Surrogate-model predictions

Compound & Space group & System & Method & Remark & Result \\
\hline
polar orthorhombic HfO$_{2}$ & Pca2$_{1}$ & phosphorus interstitial migration, q=+3 & ML-r2SCAN & - & migration barrier 1.46 eV \\
monoclinic ZrO$_{2}$ & P2$_{1}$/c & complex of a carbon atom occupying a zirconium lattice site and a missing oxygen atom & estimated HSE06 & shallow levels aren't counted & ε(+2/+3) − E$_{v}$ 0.46 eV \\
bixbyite In$_{2}$O$_{3}$ & Ia-3 & nickel–vacancy pair moving on the indium sublattice, q=-2 & ML-predicted r2SCAN & - & migration barrier 2.14 eV \\
wurtzite GaN & P63mc & O on N's site next to interstitial O & ML-HSE06 & shallow levels aren't counted & ε(−1/+1) − E$_{v}$ 1.71 eV \\